Surrogate-model predictions

Crystal, Theory, Remark, Work of separation W_sep [J/m2]
C2/m Ni3Sn4(001) grown on Pm-3m BaSnO3(100), ML-predicted r2SCAN+rVV10, this method failed a lab check: work of separation, 1.57
F-43m BAs(110) grown on I41/amd ZrSiO4(110), ML-predicted r2SCAN+rVV10, -, 0.47
R-3c Zr3O(11-23) grown on P63/mmc MoSe2(0001), ML-predicted r2SCAN+rVV10, this method failed a lab check: work of separation, 1.46
Pm-3m ScRh3(100) grown on P-31m PbSb2O6(10-12), ML-predicted r2SCAN+rVV10, this method failed a lab check: work of separation, 2.94
P21/m HfTe3(001) grown on P-3m1 La2O2Se(01-11), ML-predicted r2SCAN+rVV10, this method failed a lab check: work of separation, 0.55
R-3c Zr3O(0001) on I4/mcm Mo5Si3(110), ML-predicted r2SCAN+rVV10, -, 4.14
Cmcm NiB(010) grown on P-3m1 SnSe2(0001), ML-predicted r2SCAN+rVV10, this method failed a lab check: work of separation, 0.77
Al3Sc(111) coating on LiAlO2(100), ML-predicted r2SCAN+rVV10, this method failed a lab check: a work of adhesion's change between two substrates, 0.78